formula	symmetry	theory	predicted Eg [eV]
Fe2O6RhTi	R3, No. 146	ML-HSE06	2.02
Ag2O7P2Pb	P-1, No. 2	ML-r2SCAN	3.02